Estimated by a model fitted to DFT

[ML-predicted HSE06] monoclinic HfO2, Cd_Hf-Se_O complex: energy lowering upon pairing, Cd_Hf(-2) + Se_O(+4) → Cd_Hf–Se_O(+2) = 3.35 eV
[ML-HSE06] wurtzite GaN, Ga on N's site next to O on N's site: E_B (neutral) = 1.29 eV